Surrogate-model predictions

ML-HSE06 gives interstitial Li next to interstitial Li in diamond-cubic Ge in Fd-3m (remark: shallow levels aren't counted) a transition level ε(2+/0) measured down from the CBM of 0.12 eV.

surrogate HSE06 predicts that a nearest-neighbor Li(Al)–V(Al) pair in alpha-Al2O3 in R-3c, No. 167 (remark: shallow levels aren't counted) has a transition level ε(3-/4-) measured down from the CBM of 5.55 eV.

ML-HSE06 predicts that a nearest-neighbor Cu(Ga)–Si(Sb) pair in GaSb-I (remark: shallow levels aren't counted) has a transition level ε(0/-) measured down from the CBM of 0.74 eV.

ML-estimated HSE06 gives a nearest-neighbor Ti(Si)–Y(Si) pair in β-Si3N4 in P6_3/m, No. 176 (remark: shallow levels aren't counted) a transition level ε(+/0) measured down from the CBM of 5.45 eV.